A fitted model's guesses for known or invented materials (not simulated directly):

According to ML-r2SCAN, HfGa3 on top of InP(110) has an interfacial energy of 0.85 J m⁻².
At the ML-RPBE level, Ag3Ni5 (221) [Cmmm, no. 65] shows a RPBE adsorption energy of O of 0.31 eV.
According to ML-r2SCAN+rVV10, Nb(110) on Pt2Si(100) (ThH2 structure) (remark: this method failed a lab check) has an ideal work of separation (W_sep) of 4.21 J m⁻².
According to ML-r2SCAN+rVV10, Rh3VO6 [R3, no. 146] has an estimated band gap E_g of 0.48 eV.
According to ML-r2SCAN with hybrid band edges, the Si/a-Ti0.7Hf0.3O2 interface (remark: a learned potential made the glass; this method failed a lab check) has a conduction band offset (CBO, Ti0.7Hf0.3O2 relative to Si) of 0.28 eV.
At the ML-r2SCAN+rVV10 level, CuAu-I-type MnPt(110)/cubic ErSb(100) (remark: this method failed a lab check) shows a separation work of 2.23 J m⁻².
At the ML-r2SCAN with hybrid band edges level, the 4H-SiC/a-Sc0.7Al0.3O1.5 interface (remark: a learned potential made the glass; this method failed a lab check) shows a conduction band offset (CBO, Sc0.7Al0.3O1.5 relative to 4H-SiC) of 0.89 eV.
According to ML-DD-RSH-CAM, the B(P) defect in K3BP2 [P21/c, no. 14] (remark: further charges may be stable) has a transition level ε(1+/0) measured from the VBM of 0.61 eV.
At the ML-r2SCAN level, amorphous titanium-boron (61 at.% Ti and 39 at.% B) (remark: a learned potential made the glass) shows a formation energy relative to the pure elements of -0.40 eV per atom.
At the ML-HSE06 level, N on O's site in PbO [P4/nmm] (remark: further charges may be stable) shows a transition level ε(1+/0) measured from the VBM of 0.36 eV.
According to ML-r2SCAN, Na2Sr3Ge3O10 [C2/c, no. 15] has an electron band mass of 0.43 m0.
According to ML-r2SCAN+U and HSE06, AgTa(PO4)2 [C2/m, no. 12] has an ε_∞ of 2.95.
At the ML-r2SCAN level, LiZrGa [P4/nmm, no. 129] shows a free-carrier plasma frequency of 2.90 eV.
At the ML-r2SCAN+rVV10 on a learned potential's paths level, Zn hopping between interstitial positions in Zn4SO3 [P-43m, no. 215] (ion charge: 2, path: the easiest) shows an activation energy for migration of 0.45 eV.
According to ML-r2SCAN with HSE06 band edges, the Si(As) defect in skutterudite iridium triarsenide (growth conditions most conducive to defect formation) (remark: further charges may be stable) has a defect formation energy at mid-gap of -0.47 eV.
According to ML-r2SCAN with HSE06 band edges, a vanadium-on-Cs antisite in Cs3VSe4 [P-43m, no. 215] (growth conditions most conducive to defect formation) (remark: further charges may be stable) has a defect formation energy at mid-gap of 1.90 eV.
According to ML-r2SCAN+rVV10, orthorhombic perovskite KNbO3(100)/face-centered cubic Pd(111) (remark: this method failed a lab check) has a separation work of 0.88 J m⁻².
According to ML-r2SCAN+U, Al3Ta2O10 [P42/mnm, no. 136] has an estimated band gap E_g of 0.00 eV.
At the ML-r2SCAN level, ZnZr3 [Cmcm] shows an estimated band gap E_g of 0.00 eV.
According to ML-r2SCAN+rVV10 with HSE06 band edges, C2/m NbSb2(20-1) on Ia-3 Lu2O3(110) (remark: this method failed a lab check) has an n-type SBH of 2.58 eV.
At the ML-r2SCAN with hybrid band edges level, the InSb/a-Sm0.7Ba0.3O1.35 interface (remark: a learned potential made the glass; this method failed a lab check; 4f levels left out) shows a conduction band offset (CBO, Sm0.7Ba0.3O1.35 relative to InSb) of 2.67 eV.
At the ML-r2SCAN level, Zr6MnP2 [P-62m] shows a free-carrier plasma frequency of 2.20 eV.
According to ML-r2SCAN+rVV10, amorphous Sn36Zr24In20Zn20 oxide (remark: a learned potential made the glass) has a formation energy relative to the pure elements of -2.23 eV per atom.
According to ML-r2SCAN+rVV10 with HSE06 band edges, the tetragonal Ba2HfS4(001)/pyrochlore La2Sn2O7(100) interface has a valence band step from La2Sn2O7 to Ba2HfS4 of 1.21 eV.
According to ML-r2SCAN, the neutral v(O) defect in Mn2V3O8 [P31c, no. 159] (O-rich limit) has an energy of formation of 4.05 eV.
At the ML-RPBE level, Ga4Sn3Pd8Pt12 (013) [Immm, no. 71] shows a RPBE adsorption energy of N of 0.96 eV.
According to an ML model of the study of adsorption in HSE06 (starting from r2SCAN's structures), Cs3Ni2Se4 (001) [P-1, no. 2] has a HSE06-calculated fluorine adsorption energy ΔE_F of 0.33 eV.
At the ML-r2SCAN+rVV10 level, amorphous Si41Al32B27 oxynitride with 42% N (remark: a learned potential made the glass) shows a ρ of 2.66 g/cc.
At the ML-r2SCAN level, the (In_Au + Au_In) defect complex in Sr2Au3In [Fmmm, no. 69] (charge: 0) shows a formation energy of a pair of neighbouring anti-site defects of 0.28 eV.
At the ML-r2SCAN+rVV10 with HSE06 band edges level, Pnma SnS(100) on P63/mmc K3As(10-10) shows a valence band step from K3As to SnS of -0.68 eV.
At the ML-r2SCAN+rVV10 level, amorphous B22.2Zn17.8Ca4.4O55.6 (remark: a learned potential made the glass) shows a ρ of 3.61 g/cc.
According to ML-HSE06, the Ti(Nb) defect in NdNb3O9 [Cmcm, no. 63] (remark: further charges may be stable; 4f levels left out) has an acceptor ionization energy (0/1-) of 0.78 eV.